Surrogate-model predictions

TiSi (210) (Pnma)/MoB (001) (I4₁/amd)
functional: surrogate r²SCAN+rVV10
W_sep: 3.67 J/m²

In₆S₇ (100) (P2₁/m)/LaCuOSe (100) (P4/nmm)
functional: surrogate r²SCAN+rVV10
W_sep: 1.14 J/m²

Bi (011̄5) (R3̄m)/Y₂BiO₂ (103) (I4/mmm)
functional: surrogate r²SCAN+rVV10
W_sep: 0.65 J/m²

Nb₃Se₄ (101̄0) (P6₃/m)/LaRh (010) (Cmcm)
functional: surrogate r²SCAN+rVV10
W_sep: 1.27 J/m²

Ti₂AlC (0001) (P6₃/mmc)/MgSiAs₂ (100) (I4̄2d)
functional: surrogate r²SCAN+rVV10
remark: this method failed a lab check: work of separation
W_sep: 3.47 J/m²

WB (112) (I4₁/amd)/BaO (100) (Fm3̄m)
functional: surrogate r²SCAN+rVV10
remark: this method failed a lab check: work of separation
W_sep: 1.35 J/m²

Fm-3m PrH2(111) on Pnma MoGe2(101)
functional: surrogate r²SCAN+rVV10
W_sep: 2.22 J/m²

SiO₂ (101̄0) (P3₂21)/Ta₂O₅ (100) (C2/c)
functional: surrogate r²SCAN+rVV10
W_sep: 3.44 J/m²

P63/mmc MoS2(0001) on Pnma SnSe(100)
functional: surrogate r²SCAN+rVV10
W_sep: 0.36 J/m²

Fd-3m NdMg2(100) on Im-3m K(100)
functional: surrogate r²SCAN+rVV10
W_sep: 0.69 J/m²

SrMg (111) (Pm3̄m)/Ta₅N₆ (0001) (P6₃/mcm)
functional: surrogate r²SCAN+rVV10
W_sep: 2.2 J/m²

HfO₂ (110) (Pca2₁)/CuBS₂ (101) (I4̄2d)
functional: surrogate r²SCAN+rVV10
W_sep: 1.2 J/m²

P4/nmm Ta2Se(001) on P63/mmc Tm(10-10)
functional: surrogate r²SCAN+rVV10
W_sep: 1.66 J/m²

Immm RbO(011) on P63mc GaN(11-20)
functional: surrogate r²SCAN+rVV10
W_sep: 0.5 J/m²

BaMoO₃ (100) (Pm3̄m)/CoSi (100) (P2₁3)
functional: surrogate r²SCAN+rVV10
W_sep: 1.92 J/m²

LiTl (100) (Pm3̄m)/B (011̄2) (R3̄m)
functional: surrogate r²SCAN+rVV10
remark: this method failed a lab check: work of separation
W_sep: 2.31 J/m²

LaRhO₃ (001) (Pnma)/CaSnO₃ (101̄4) (R3̄)
functional: surrogate r²SCAN+rVV10
W_sep: 2.08 J/m²

Cu₆Sn₅ (100) (C2/c)/Pd₃Sn (100) (Pm3̄m)
functional: surrogate r²SCAN+rVV10
W_sep: 2.98 J/m²

NbB₂ (0001) (P6/mmm)/SiS₂ (100) (Ibam)
functional: surrogate r²SCAN+rVV10
remark: this method failed a lab check: work of separation
W_sep: 2.19 J/m²

ZnTe (110) (F4̄3m)/PrOI (001) (P4/nmm)
functional: surrogate r²SCAN+rVV10
W_sep: 0.19 J/m²

SrBi₂O₄ (100) (C2/m)/Cu₂ZnGeS₄ (110) (I4̄2m)
functional: surrogate r²SCAN+rVV10
W_sep: 0.33 J/m²

Pr (0001) (P6₃/mmc)/Si₂N₂O (100) (Cmc2₁)
functional: surrogate r²SCAN+rVV10
remark: this method failed a lab check: work of separation
W_sep: 3.16 J/m²

P63/mmc Lu(10-11) on Fd-3m TiW(100) [bcc (100)]
functional: surrogate r²SCAN+rVV10
W_sep: 3.2 J/m²

I41md NbAs(001) on Fm-3m LiH(100)
functional: surrogate r²SCAN+rVV10
remark: this method failed a lab check: work of separation
W_sep: 1.23 J/m²

Cu (110) (Fm3̄m)/PbF₂ (111) (Fm3̄m)
functional: surrogate r²SCAN+rVV10
remark: this method failed a lab check: work of separation
W_sep: 0.86 J/m²

SrTe (100) (Fm3̄m)/BaZrN₂ (001) (P4/nmm)
functional: surrogate r²SCAN+rVV10
W_sep: 0.43 J/m²

Ni₂Si (100) (Pnma)/Zr₂Se (110) (Pnnm)
functional: surrogate r²SCAN+rVV10
W_sep: 3.94 J/m²

Al (110) (Fm3̄m)/ScAl₃ (100) (Pm3̄m)
functional: surrogate r²SCAN+rVV10
W_sep: 1.98 J/m²

ZrO₂ (110) (P2₁/c)/Na₂HgO₂ (001) (I4/mmm)
functional: surrogate r²SCAN+rVV10
W_sep: 1.01 J/m²

Pnma TiSi(110) on P2/c InNbO4(110)
functional: surrogate r²SCAN+rVV10
remark: this method failed a lab check: work of separation
W_sep: 1.64 J/m²

SrAg₅ (101̄0) (P6/mmm)/SrF₂ (111) (Fm3̄m)
functional: surrogate r²SCAN+rVV10
remark: this method failed a lab check: work of separation
W_sep: 0.58 J/m²

ZrC (110)/Li (110) interface
functional: surrogate r²SCAN+rVV10
remark: this method has passed no lab check, and failed one on pairs that react
W_sep: 2.35 J/m²